Estimated by a model fitted to DFT

| crystal | space group | case | functional | result |
|---|---|---|---|---|
| 4H-SiC | - | Ge on Si's site next to interstitial Cr | estimated HSE06 | binding energy in the neutral charge state -0.01 eV |
| monoclinic HfO2 | P21/c | N_i interstitial beside an extra, interstitial Hf atom | ML-predicted HSE06 | charge-conserving binding energy for Hf_i(+2) + N_i(-1) → Hf_i–N_i(+1) 3.43 eV |